Wherever a method is named below, the value is a machine-learned estimate of what it would give, not a calculation or measurement. Some random noise has been added.

What does estimated HSE06 hybrid DFT give for the association energy (neutral defects, positive means attraction) of the (Tiᵢ–Crᵢ) defect complex in 2H-WSe₂? about 2.1 eV.
Q: What is the estimated HSE06 hybrid DFT Eb (neutral pair from neutral constituents, isolated defects minus complex) for the H-Sc pair (HO–ScAl) in corundum (Al2O3)? A: 0.2 eV.
When the Sb_Ga-W_i complex in wurtzite GaN (P6_3mc) is treated with estimated HSE06 hybrid DFT, the binding energy (positive if they attract) (between neutral defects) is 0.68 eV.
For reference, the estimated HSE06 hybrid DFT association energy (positive means attraction) for neutral pair from neutral constituents for a pair made of Ta replacing Sn and Sb replacing O in rutile stannic oxide (P4_2/mnm) is about 0.16 eV.
We consider the (P_Cd–Br_Te) defect complex in cubic CdTe, for which the estimated HSE06 hybrid DFT binding energy (positive if they attract) (between neutral defects) is 0.9 eV.
The binding energy Eb for neutral pair from neutral constituents (isolated defects minus complex) that estimated HSE06 hybrid DFT assigns to the Zr_Si-Pt_i complex in 4H-SiC is 1.1 eV.
The estimated HSE06 hybrid DFT value of the E_bind (neutral defects, positive if bound) for a Zn-site vacancy neighboring Cu replacing Zn in zinc-blende ZnSe is 0.2 eV.
With exchange and correlation described by estimated HSE06 hybrid DFT, the pair binding energy (energy released on pairing) for neutral pair from neutral constituents for a defect pair of Au at an interstitial site and a native W interstitial in 2H-tungsten(IV) selenide is 0.9 eV.
Question: For the silver–chromium complex (Ag_{Al}–Cr_{i}) in alpha-alumina (R-3c), what is the E_bind for neutral defects (energy released on pairing) in estimated HSE06 hybrid DFT? Answer: about 6.7 eV.
For the defect-pair binding energy for the Te monovacancy paired with one N atom adsorbed on the sheet at nearest-neighbour distance in MoTe2 monolayer (remark: all defects neutral), the estimated HSE06 hybrid DFT value is 3.1 eV.
Within the estimated HSE06 hybrid DFT approximation, the E<sub>b</sub> for neutral pair from neutral constituents (energy released on pairing) for the (Sc<sub>Ce</sub> + Au<sub>i</sub>) complex in ceria (cerium dioxide) takes the value about 1.6 eV.
We consider La on Mg's site next to Sr on Mg's site in MgO (Fm-3m), for which the estimated HSE06 hybrid DFT E_b (neutral defects, isolated defects minus complex) is about 0.75 eV.
When the complex formed by silver at an interstitial site and fluorine at an interstitial site in o-HfO₂ (Pca2₁) is treated with estimated HSE06 hybrid DFT, the binding energy Eb (isolated defects minus complex) for neutral pair from neutral constituents is 4.5 eV.
